Approximate values from a learned model for materials that may not exist (not first-principles results)

Formula; Space group; Case; Theory; Remark; Ionisation energy [eV]
Sr2Si; Fm-3m; (331) surface, from the bulk band edges; ML-r2SCAN; -; 3.0
K3Ag3Sb2; R-3m; (01-15) face, from the bulk band edges; ML-r2SCAN; -; 3.5
Y2GeO4(CO3); P-1; (001) face, from the bulk band edges; ML-r2SCAN; -; 7.1
SrLa3YPb3Cl4O8; C2/m; (10-1) face, from the bulk band edges; ML-r2SCAN; -; 5.3
double perovskite La2ZnIrO6; -; (11-3) face, from the bulk band edges; ML-r2SCAN; -; 4.6
CsSm3F10; Fm-3m; (100) face, from the bulk band edges; ML-r2SCAN; 4f levels left out; 7.9
KFeO2; Fdd2; (110) surface, from the bulk band edges; ML-r2SCAN; -; 4.6
BaAgScSe3; P21/m; (10-1) surface, from the bulk band edges; ML-r2SCAN+rVV10; -; 3.2
Ca2Zr7O16; R-3; (0001) face, from the bulk band edges; ML-HSE06; -; 7.4
InSbSeS2; P3m1; (10-13) face, from the bulk band edges; ML-r2SCAN+rVV10; -; 5.6
Be2SeO; I-42d; (102) face, from the bulk band edges; ML-r2SCAN; -; 6.4
Am3AlO6; Cmc21; (010) face, from the bulk band edges; ML-r2SCAN; -; 4.2
Ca2Hf7O16; R-3; (11-20) face, from the bulk band edges; ML-HSE06; -; 6.5
Ni2V2O7; F222; (100) surface, from the bulk band edges; ML-HSE06; -; 8.8
ordered Cd0.75Mg0.25Se; P-43m; (100) face, from the bulk band edges; ML-HSE06; -; 6.1
K7RbPu4In4Br24; P21/c; (10-1) face, from the bulk band edges; ML-HSE06; -; 5.6
Ba3In2O6; I4/mmm; (101) face, from the bulk band edges; ML-r2SCAN; -; 4.3
SrMnSeO6; P312; (0001) face, from the bulk band edges; ML-r2SCAN; -; 3.9
Gd2IBrO2; P-1; (001) face, from the bulk band edges; ML-HSE06; -; 7.3
PbMn2O5; Pmmn; (011) surface, from the bulk band edges; ML-HSE06; -; 6.2
BiSbO2S; P-1; (01-1) surface, from the bulk band edges; ML-HSE06; -; 5.4
TiSeO4; Cc; (010) face, from the bulk band edges; ML-r2SCAN; -; 7.9
Ba2MnB6O12; R-3; (0001) face, from the bulk band edges; ML-r2SCAN+U; -; 4.0
Ba4HfN4; P-1; (01-1) face, from the bulk band edges; ML-r2SCAN; -; 1.7
C8H6Br2Cl2CuN4; P21/c; (010) face, from the bulk band edges; ML-HSE06; -; 7.1
SrCaZr2O6; Pmn21; (010) face, from the bulk band edges; ML-r2SCAN; -; 6.0
La3ScSe6; Cmc21; (110) face, from the bulk band edges; ML-r2SCAN+rVV10; -; 5.6
HoRhO3; Pnma; (010) face, from the bulk band edges; ML-r2SCAN; 4f levels left out; 5.9
Mn(PO4)F; P-1; (01-1) surface, from the bulk band edges; ML-r2SCAN+U; -; 8.5
Zn4FeCoP2N8; Cc; (100) face, from the bulk band edges; ML-r2SCAN; -; 5.0
NdIn3(BO3)4; R32; (01-12) surface, from the bulk band edges; ML-r2SCAN; 4f levels left out; 7.1
NaAlP; C2/m; (100) surface, from the bulk band edges; ML-r2SCAN; -; 2.4